These calculated values have been blurred a little, so none is exact

HfO2 (space group Pca21), Al on Hf's site next to Al on Hf's site / approximate DFT-HSE06 (remark: the host may rearrange around Al_Hf–Al_Hf(0)) / transition level (2−/0) below E$_c$: 4.13 eV
GaAs, beryllium–vacancy complex (Be$_{\mathrm{Ga}}$–V$_{\mathrm{Ga}}$) / approximate DFT-HSE06 (remark: Be_Ga–v_Ga can rearrange into a lower defect; v_Ga can rearrange into a lower defect) / association energy (Be$_{\mathrm{Ga}}^{1-}$ + V$_{\mathrm{Ga}}^{2-}$ → (Be$_{\mathrm{Ga}}$–V$_{\mathrm{Ga}}$)$^{3-}$, > 0 is attractive): -0.14 eV
monoclinic ZrO$_2$, chlorine–silicon complex (Cl$_{\mathrm{O}}$–Si$_{\mathrm{Zr}}$) / approximate DFT-HSE06 (remark: Cl_O–Si_Zr(+5) can rearrange into a lower defect; Cl_O–Si_Zr(+5) may not be converged; the host may rearrange around Cl_O–Si_Zr(+3); the host may rearrange around Cl_O–Si_Zr(+5)) / transition level (3+/5+) above E$_v$: 0.42 eV
ZnO, fluorine–sodium complex (F$_{\mathrm{O}}$–Na$_{\mathrm{Zn}}$) / approximate DFT-HSE06 (remark: a level of Na_Zn may be missing) / association energy (neutral pair from neutral constituents, > 0 is attractive): 3.61 eV
4H-SiC (space group P63mc), interstitial H next to interstitial O / approximate DFT-HSE06 / association energy (H$_{\mathrm{i}}^{1-}$ + O$_{\mathrm{i}}^{0}$ → (H$_{\mathrm{i}}$–O$_{\mathrm{i}}$)$^{1-}$, > 0 is attractive): 0.28 eV
monoclinic HfZrO$_4$ (space group Pc), fluorine–tungsten complex (F$_{\mathrm{O}}$–W$_{\mathrm{Hf}}$), compositionally ordered alloy / approximate DFT-HSE06 / association energy (F$_{\mathrm{O}}^{1+}$ + W$_{\mathrm{Hf}}^{1+}$ → (F$_{\mathrm{O}}$–W$_{\mathrm{Hf}}$)$^{2+}$, > 0 is attractive): 0.11 eV
corundum Al$_2$O$_3$, germanium interstitial migration, neutral / approximate DFT-r2SCAN / E$_m$ in the (0 0 1) plane: 2.36 eV
Y2O3 (space group Ia-3), Fe migration by the vacancy mechanism, bixbyite, on Y's site, paired with a vacancy of Y, charge -3, unpaired electrons: 5 / approximate DFT-r2SCAN / migration barrier in all three dimensions: 1.87 eV
bixbyite In$_2$O$_3$ (space group Ia-3), carbon–tungsten complex (C$_{\mathrm{O}}$–W$_{\mathrm{In}}$) / approximate DFT-HSE06 (remark: C_O–W_In(+5) has rearranged away from the named sites; the host may rearrange around C_O–W_In(+5); C_O–W_In(+5) may not be converged; a level of C_O–W_In may be missing) / transition level (3+/5+) above E$_v$: 1.58 eV
Ge, sulfur–vacancy complex (S$_{\mathrm{Ge}}$–V$_{\mathrm{Ge}}$) / approximate DFT-HSE06 / association energy (Fermi level at the conduction band minimum, > 0 is attractive): 2.17 eV
AlN, titanium–zirconium complex (Ti$_{\mathrm{Al}}$–Zr$_{\mathrm{Al}}$) / approximate DFT-HSE06 / association energy (Fermi level at the conduction band minimum, > 0 is attractive): 0.62 eV
AlAs, selenium–vacancy pair moving on the arsenic sublattice, -2 charge state / approximate DFT-HSE06 / migration barrier in all three dimensions: 2.43 eV
GaSb, zinc–vacancy complex (Zn$_{\mathrm{Ga}}$–V$_{\mathrm{Ga}}$) / approximate DFT-HSE06 / association energy (Zn$_{\mathrm{Ga}}^{1-}$ + V$_{\mathrm{Ga}}^{3-}$ → (Zn$_{\mathrm{Ga}}$–V$_{\mathrm{Ga}}$)$^{4-}$, > 0 is attractive): -0.61 eV
BN (space group F-43m), S on N's site next to a vacancy of N / approximate DFT-HSE06 (remark: S_N–v_N(0) can rearrange into a lower defect; S_N–v_N can rearrange into a lower defect) / donor level (0/1+) above E$_v$: 3.13 eV
wurtzite GaN (space group P63mc), Fe on Ga's site next to a vacancy of Ga / approximate DFT-HSE06 / acceptor level (1−/0) below E$_c$: 1.45 eV
tetragonal SnO, zinc interstitial migration, neutral / approximate DFT-HSE06 / E$_m$ in the (0 0 1) plane: 0.21 eV